Read every value below as a machine-learned estimate of what the stated method would give, not as a calculation or measurement. Some random noise has been added.

According to ML-estimated HSE06, the neutral-pair binding energy for the product of a single Mn interstitial falling into a vacancy left by a missing As atom in zinc-blende GaAs equals 2.5 eV.
System: Sb(0001) on MgTiO3(10-14) (ilmenite structure) with C at an areal density of 4.0 nm^-2 where the two meet (remark: not checked against measurements); functional: ML-estimated r2SCAN; relaxed work of separation (impurity left on the energetically preferred surface): 0.0 J/m2.
Method: ML-estimated r2SCAN; property: segregation energy (negative when the best interface site is more stable than a site inside the semiconductor); structure: interstitial C located at the Si(001)/amorphous AlO1.29N0.14 boundary (remark: an idealized interface; a learned potential made the glass); value: 0.1 eV.
As for substitutional Sb on the Se site and Cr on the W sublattice in adjacent positions in the WSe2 (P63/mmc) lattice, the neutral complex binding energy with ML-estimated HSE06 comes out at 0.6 eV.
For Au at an interstitial site attached to the dopant-decorated vacancy GaV in silicon, the ML-estimated HSE06 incremental binding energy (separate cluster and interstitial minus the combined complex, all neutral) is about 5.29 eV.
The ML-estimated r2SCAN value of the work of adhesion (energy per area to part the interface into relaxed surfaces, leaving the impurity where the energy is lower) for NiAl(110) deposited over Al at 4.4 atoms per nm² on TiO2-ended SrTiO3(001) (cubic perovskite structure) (remark: not checked against measurements) is about 2.0 J/m2.
The entry for the Zn_Si substitutional defect directly beside Sr occupying one Si site in ZrSiO4 (I41/amd) records the ML-estimated HSE06 binding energy (drop in energy from two distant neutral defects to one neutral pair) as about 1.5 eV.
At the ML-estimated HSE06 level, the binding energy (separated minus paired, all defects neutral) for a complex of N substituting for Ge and S on the Si sublattice at nearest-neighbour separation in SiGe, ordered as zinc blende (the real alloy is random) is 2.58 eV.
The table lists the ML-estimated r2SCAN segregation energy (negative when the best interface site is more stable than a site inside the semiconductor) for an extra W atom between lattice sites at the Si(110) face beneath a layer of PdGa5 (remark: an idealized interface) as about -2.1 eV.
As for Mn occupying one Ge site adjacent to C occupying one Ge site in rutile GeO2, the neutral-state binding energy with ML-estimated HSE06 comes out at about 1.24 eV.
Modelling an extra Cl atom between lattice sites bound to a monovacancy with two Se substituted in its first shell in Ge (remark: all defects neutral) with ML-estimated HSE06, one finds that the interstitial-to-cluster binding energy is about 2.7 eV.
For the binding energy for substitutional As on the Ge site immediately neighbouring interstitial Au in germanium (remark: all defects neutral), the ML-estimated HSE06 value is 0.62 eV.
Within ML-estimated r2SCAN+rVV10, the relaxed work of separation for a layer of Ru(0001) on a substrate of V-ended VB2(0001) (aluminium diboride structure) with N at 9.3 atoms per nm² sandwiched between them (remark: this method has passed no lab check, and failed one on pairs that react) comes to about 3.4 J/m².
For the sequential binding energy (energy with which the preformed neutral cluster holds one further neutral interstitial) of a complex of one vacancy and four Sb on adjoining lattice sites in Si (Fd-3m) after capturing S at an interstitial site, ML-estimated HSE06 yields 0.2 eV.
If ML-estimated r2SCAN is used for one Al atom in an interstitial position at the buried interface of Lu-covered Si(110) (remark: an idealized interface), the resulting best-site segregation energy (interface minus semiconductor interior) is -2.8 eV.
For a pair of adjacent defects in zinc-blende InP comprising one C atom in an interstitial position and an interstitial F atom (remark: all defects neutral), ML-estimated HSE06 gives the pairwise binding energy as about 0.9 eV.
